Estimated by a model fitted to DFT

{"formula": "Li(110) on LaGaO3(120) (orthorhombic perovskite structure)", "xc": "surrogate r2SCAN+rVV10", "remark": "this method failed a lab check: a work of adhesion's change between two substrates", "work of separation [J m-2]": 1.69}
{"formula": "Fm-3m Ca(100)/P4/nmm AgLaOS(001) interface", "xc": "surrogate r2SCAN+rVV10", "remark": "this method failed a lab check: work of separation", "work of separation [J m-2]": 2.77}
{"formula": "P6/mmm NdGa2(10-11)/R-3m Ti5Al2C3(0001) interface", "xc": "surrogate r2SCAN+rVV10", "work of separation [J m-2]": 3.11}
{"formula": "Ca(001) on Ti-ended Ti3AlC2(0001) (312 MAX structure)", "xc": "surrogate r2SCAN+rVV10", "remark": "this method has passed no lab check, and failed one on pairs that react", "work of separation [J m-2]": 1.98}
{"formula": "Ni(111) on Li3PO4(110) (lithiophosphate structure)", "xc": "surrogate r2SCAN+rVV10", "remark": "this method failed a lab check: a work of adhesion's change between two substrates", "work of separation [J m-2]": 0.65}
{"formula": "Cmcm ZrSi2(010)/Cmc21 Rb2S3(110) interface", "xc": "surrogate r2SCAN+rVV10", "remark": "this method failed a lab check: work of separation", "work of separation [J m-2]": 1.51}
{"formula": "P4/mmm PdHg(110)/I4/mcm CuAl2(110) interface", "xc": "surrogate r2SCAN+rVV10", "work of separation [J m-2]": 2.52}
{"formula": "Cmc21 MoP2(010)/P6/mmm SrAg5(10-10) interface", "xc": "surrogate r2SCAN+rVV10", "work of separation [J m-2]": 1.69}
{"formula": "Pn-3m SiC2N4(110)/I-42d AgGaTe2(101) interface", "xc": "surrogate r2SCAN+rVV10", "work of separation [J m-2]": 0.41}
{"formula": "R-3c GaF3(0001)/P63/mmc Na3P(0001) interface", "xc": "surrogate r2SCAN+rVV10", "work of separation [J m-2]": 2.5}
{"formula": "Pnnm CuSe2(010) on Immm RbO(001)", "xc": "surrogate r2SCAN+rVV10", "remark": "this method failed a lab check: work of separation", "work of separation [J m-2]": 0.35}
{"formula": "R-3m PtCoO2(01-12)/Pnma IrSi(010) interface", "xc": "surrogate r2SCAN+rVV10", "work of separation [J m-2]": 3.28}
{"formula": "P-3m1 TiTe2(0001)/C2/m Pt3Si(11-1) interface", "xc": "surrogate r2SCAN+rVV10", "work of separation [J m-2]": 1.12}
{"formula": "P-62m TaN(10-10)/P6/mmm LaZn5(10-10) interface", "xc": "surrogate r2SCAN+rVV10", "work of separation [J m-2]": 3.71}
{"formula": "P-6m2 TaN(10-11) on R-3m NaErS2(10-11)", "xc": "surrogate r2SCAN+rVV10", "remark": "this method failed a lab check: work of separation", "work of separation [J m-2]": 1.84}
{"formula": "F-43m CdTe(110)/P212121 GeF2(011) interface", "xc": "surrogate r2SCAN+rVV10", "work of separation [J m-2]": 0.21}